Estimated by a model fitted to DFT

cubic Co(100)/hexagonal MoC(10-10) | ML-predicted r2SCAN+rVV10 | work of separation 5.11 J/m^2
Im-3m W(100) on P-3m1 HfS2(0001) | ML-predicted r2SCAN+rVV10 (remark: this method failed a lab check: work of separation) | work of separation 2.09 J/m^2
P63/mmc Os(0001) on P63/mmc PdTe(0001) | ML-predicted r2SCAN+rVV10 | work of separation 3.17 J/m^2
P63/mmc TaS2(0001) on Pmmn Ag3Sn(001) | ML-predicted r2SCAN+rVV10 | work of separation 0.94 J/m^2
cubic Nb(100)/tetragonal Na4OI2(001) | ML-predicted r2SCAN+rVV10 (remark: this method failed a lab check: work of separation) | work of separation 0.53 J/m^2
tetragonal Y2BiO2(103)/cubic AuZn(110) | ML-predicted r2SCAN+rVV10 | work of separation 1.33 J/m^2
cubic ErAs(100)/orthorhombic Bi2MoO6(110) | ML-predicted r2SCAN+rVV10 (remark: this method failed a lab check: work of separation) | work of separation 1.07 J/m^2
cubic SrMg(100)/cubic Mg3NF3(100) | ML-predicted r2SCAN+rVV10 (remark: this method failed a lab check: work of separation) | work of separation 1.15 J/m^2
Fm-3m Pd(100) on I4/mmm Cs2HgO2(101) | ML-predicted r2SCAN+rVV10 (remark: this method failed a lab check: work of separation) | work of separation 0.92 J/m^2
hexagonal NiSb(0001)/rhombohedral Zr3O(10-11) | ML-predicted r2SCAN+rVV10 | work of separation 4.01 J/m^2
hexagonal SrP(10-10)/orthorhombic Ag2SeO4(011) | ML-predicted r2SCAN+rVV10 | work of separation 1.89 J/m^2
orthorhombic TiGe2(111)/cubic V3Sn(100) | ML-predicted r2SCAN+rVV10 | work of separation 3.36 J/m^2
P63mc MoN(10-10) on P4/mmm SrNb4O6(001) | ML-predicted r2SCAN+rVV10 | work of separation 1.78 J/m^2
Pbcn W2C(010) on Fm-3m PbS(110) | ML-predicted r2SCAN+rVV10 (remark: this method failed a lab check: work of separation) | work of separation 2.05 J/m^2
Fm-3m Rh2P(110) on Fm-3m Al(111) | ML-predicted r2SCAN+rVV10 | work of separation 3.21 J/m^2
Ni(001) deposited on PbWO4(101) | ML-predicted r2SCAN+rVV10 (remark: this method failed a lab check: a work of adhesion's change between two substrates) | work of separation 1.02 J/m^2
Cmcm NiB(111) on P4/nmm BiOBr(001) | ML-predicted r2SCAN+rVV10 (remark: this method failed a lab check: work of separation) | work of separation 0.31 J/m^2
cubic TbMg(110)/cubic Fe3Si(110) | ML-predicted r2SCAN+rVV10 | work of separation 2.71 J/m^2
tetragonal IrO2(101)/tetragonal BaMoO4(101) | ML-predicted r2SCAN+rVV10 (remark: this method failed a lab check: work of separation) | work of separation 1.12 J/m^2
Fm-3m Cu(100) on Pnma LaYO3(100) | ML-predicted r2SCAN+rVV10 (remark: this method failed a lab check: work of separation) | work of separation 1.31 J/m^2
cubic Co2FeAl(100)/cubic TbAs(100) | ML-predicted r2SCAN+rVV10 | work of separation 3.18 J/m^2
cubic PdCu3(100)/orthorhombic GeSe(001) | ML-predicted r2SCAN+rVV10 (remark: this method failed a lab check: work of separation) | work of separation 1.66 J/m^2
rhombohedral RbLuS2(10-11)/monoclinic As2Te3(001) | ML-predicted r2SCAN+rVV10 | work of separation 0.36 J/m^2
I4/mcm Hf2Ge(101) on I-42d AgGaS2(110) | ML-predicted r2SCAN+rVV10 (remark: this method failed a lab check: work of separation) | work of separation 1.95 J/m^2
orthorhombic Pd3Te2(110)/orthorhombic FeAs2(010) | ML-predicted r2SCAN+rVV10 (remark: this method failed a lab check: work of separation) | work of separation 1.63 J/m^2
Pm-3m CsBr(110) on F-43m GaP(110) | ML-predicted r2SCAN+rVV10 | work of separation 0.25 J/m^2
cubic YB12(110)/monoclinic InNbO4(010) | ML-predicted r2SCAN+rVV10 (remark: this method failed a lab check: work of separation) | work of separation 2.23 J/m^2
P63/mmc Cr2AlC(10-10) on P63mc InN(11-20) | ML-predicted r2SCAN+rVV10 (remark: this method failed a lab check: work of separation) | work of separation 1.79 J/m^2
cubic Fe(110)/hexagonal MgB2(10-11) | ML-predicted r2SCAN+rVV10 | work of separation 3.66 J/m^2
Fd-3m YIr2(110) on Fm-3m HfB12(100) | ML-predicted r2SCAN+rVV10 | work of separation 4.5 J/m^2
Pm-3m LaMg(100) on Fd-3m SrPd2(100) | ML-predicted r2SCAN+rVV10 | work of separation 2.46 J/m^2
cubic NdCd(100)/trigonal Ta2C(10-10) | ML-predicted r2SCAN+rVV10 | work of separation 3.83 J/m^2